Estimated by a model fitted to DFT

Formula	Functional	Remark	Work of separation [J/m²]
P63/mmc MoS2(0001) on Fm-3m CdF2(111)	ML-estimated r2SCAN+rVV10	-	0.3
L12 TmIn₃ (111) covered by hexagonal Nb₂AlC (0001)	ML-estimated r2SCAN+rVV10	-	3.2
chalcopyrite MgGeP₂ (101) covered by hexagonal NbN (101̄2)	ML-estimated r2SCAN+rVV10	this method failed a lab check: work of separation	2.8
Ce (001) on a B-ended VB₂ (0001) (aluminium diboride structure) substrate	ML-estimated r2SCAN+rVV10	this method has passed no lab check, and failed one on pairs that react	4.4
cubic GaP (111)B covered by CsCl-type TiRe (111)	ML-estimated r2SCAN+rVV10	this method failed a lab check: work of separation	4.4
cubic SiC₂N₄ (110) covered by trigonal Co₂AlSi₂ (112̄0)	ML-estimated r2SCAN+rVV10	this method failed a lab check: work of separation	0.7
Pna21 CdP2(100) on I-4 Cu2ZnSnS4(100)	ML-estimated r2SCAN+rVV10	-	0.7
hexagonal Zr (101̄1) covered by body-centered cubic Mo (100)	ML-estimated r2SCAN+rVV10	-	5.1
t-HfO₂ (001) covered by trigonal La₂O₂Se (0001)	ML-estimated r2SCAN+rVV10	-	1.5
monoclinic SrNb₂O₆ (010) covered by cubic ScS (100)	ML-estimated r2SCAN+rVV10	this method failed a lab check: work of separation	1.2
P6/mmm YbSi2(10-11) on P63mc CdBr2(0001) [4H polytype]	ML-estimated r2SCAN+rVV10	this method failed a lab check: work of separation	0.4
orthorhombic K₂PtS₂ (001) covered by tetragonal KAlF₄ (001)	ML-estimated r2SCAN+rVV10	-	0.8
orthorhombic CaCl₂ (100) covered by orthorhombic ScSi (001)	ML-estimated r2SCAN+rVV10	this method failed a lab check: work of separation	0.6
Pnma ZrGe(110) on P6/mmm CoSn(10-10)	ML-estimated r2SCAN+rVV10	-	2.8
rhombohedral SnSb₂Te₄ (0001) covered by D0a Cu₃Al (100)	ML-estimated r2SCAN+rVV10	this method failed a lab check: work of separation	0.8
rhombohedral Sb₂Te₃ (0001) covered by orthorhombic AgCu₂PS₄ (010)	ML-estimated r2SCAN+rVV10	-	0.3
Fm-3m LaH2(111) on P4mm PbTiO3(100)	ML-estimated r2SCAN+rVV10	this method failed a lab check: work of separation	1.6
cubic SrF₂ (110) covered by fluorite-type PtIn₂ (111)	ML-estimated r2SCAN+rVV10	this method failed a lab check: work of separation	0.6
P6222 TaGe2(10-10) on I4/mmm Li2CN2(101)	ML-estimated r2SCAN+rVV10	this method failed a lab check: work of separation	1.1
Imma BaAg2(011) on P63/mmc Hf3Al3C5(0001)	ML-estimated r2SCAN+rVV10	-	1.8
rhombohedral Ba₃Nb₂O₈ (0001) covered by rhombohedral InSe (0001)	ML-estimated r2SCAN+rVV10	-	0.2
orthorhombic Sr₂Sn (100) covered by pyroxene-type BiGaO₃ (010)	ML-estimated r2SCAN+rVV10	-	2
rhombohedral Ba₃Nb₂O₈ (0001) covered by tetragonal RbAlF₄ (100)	ML-estimated r2SCAN+rVV10	-	0.5
tetragonal Zr₂Si (101) covered by hexagonal Hf₂S (101̄2)	ML-estimated r2SCAN+rVV10	-	3.3
orthorhombic MgGeN₂ (100) covered by CrB-type TaB (010)	ML-estimated r2SCAN+rVV10	this method failed a lab check: work of separation	3.5
Os(0001) on CeO2(110) (fluorite structure)	ML-estimated r2SCAN+rVV10	this method failed a lab check: a work of adhesion's change between two substrates	1.7
orthorhombic Li₂PdO₂ (011) covered by orthorhombic TiGe₂ (111)	ML-estimated r2SCAN+rVV10	this method failed a lab check: work of separation	0.7
Pnma CaTiO3(001) on I222 Ag2BaSnSe4(001)	ML-estimated r2SCAN+rVV10	-	0.4
tetragonal YSi₂ (001) covered by L12 PaIr₃ (100)	ML-estimated r2SCAN+rVV10	-	6.5
layered hexagonal MgMoN₂ (101̄0) covered by B35 CoSn (0001)	ML-estimated r2SCAN+rVV10	this method failed a lab check: work of separation	2
Ba(110) on Sc2Si2O7(110) (thortveitite structure)	ML-estimated r2SCAN+rVV10	this method failed a lab check: a work of adhesion's change between two substrates	0.7
Pm-3m K3AuO(110) on R-3m RbNdS2(10-14)	ML-estimated r2SCAN+rVV10	-	0.5